Values estimated by a neural network for known or invented materials (not simulated directly)

DyInI3Br (Pc); ML-r2SCAN+rVV10; B0 13 GPa